Estimates, from a fitted model

Columns: ML-estimated band gap [eV]; ML-estimated bulk modulus [GPa]; ML-estimated enthalpy of formation [eV atom⁻¹]; ML-estimated rigidity modulus [GPa]; ML-estimated hardness [gigapascals]
Ce6Au3S10I: 2.0, 66, -1.9, 28.6, 2.8
PrScBe2Se5: 1.5, 63, -1.5, 33.8, 3.7
Ti0.93Ge0.07O2 [P42/mnm, #136]: 3.2, 210, -3.2, 110, 9
bismuth monosulfide [P21/c, #14]: 0.58, 38, -0.30, 17.3, 0.9
In0.87Ga0.13N: 1.2, 140, -0.16, 62, 8
InScO2S [P21/m, #11]: 2.9, 110, -2.5, 45.6, 4.8
Ga0.5La0.5N: 2.8, 140, -1.1, 66, 10
Cu1.8Ni0.2O: 2.4, 120, -0.65, 13.0, 2.5
Cs2In4Te4Se3: 1.8, 17, -0.78, 9.8, 1.3
Ba2Sb2S3O2 [P21/c, #14]: 2.4, 33, -1.7, 19.4, 1.9
Sn3Cd2O8 [C2/m, #12]: 2.9, 140, -1.8, 45.5, 5.8
K3ScGe2O7 [P63/mcm, #193]: 5.1, 75, -2.5, 36.0, 4.8
YBi2S4Br: 1.4, 43, -1.1, 22.7, 1.4
Nb0.23Sn0.5N0.77O1.5: 3.1, 61, -1.3, 32.8, 4.8
ZnCu1.92Ag0.08GeS4: 2.1, 80, -0.58, 33.8, 3.9
Ba2CdSeO6: 3.1, 120, -2.1, 56, 6.6
Ba2CaAl2As0.8Sb3.2: 0.67, 39, -0.9, 23.6, 2.8
Sn3Se3.92S0.08: 0.8, 30, -0.41, 14.1, 1.1
RbLuTe2: 2.5, 31, -1.5, 18.5, 1.3
LiHSe0.1S0.9: 4.2, 17, -0.8, 10.4, 1.3
Sb2VCoO6: 1.9, 59, -1.7, 29.2, 4.1
Ni3B1.85Gd0.15O6 [Pnnm, #58]: 3.9, 160, -2.0, 75, 9
MgAs1.92Sb0.08: 1.5, 43, -0.41, 19.9, 3.4
Cs2SnBr5.69I0.31: 2.6, 11, -1.5, 6.0, 0.73